Within ML-HSE, YHf3Sc3O12 (P-1, triclinic) is found to have a predicted band gap of 5.96 eV.
Within ML-HSE, BaLiBSe3 (Cmc21, orthorhombic) is found to have a predicted band gap of 2.64 eV.
Within ML-HSEsol, Mg24Cd8Te31Se (R3m) is found to have a predicted band gap of 2.54 eV.
Zr3PdS (Cmcm, orthorhombic) was studied in ML-HSE, where its predicted band gap equals 0.00 eV.
Cs4NaCd3F12 (Im-3m, cubic) was studied in ML-HSE, where its predicted band gap equals 0.00 eV.
Within ML-HSE, LiCa2ICl3F (P-1) is found to have a predicted band gap of 5.62 eV.
Within ML-HSE, MnCr8HO3F23 (P-3m1, trigonal) is found to have a predicted band gap of 3.63 eV.
Mo3S3I (R-3, rhombohedral) was studied in ML-HSE, where its predicted band gap equals 0.00 eV.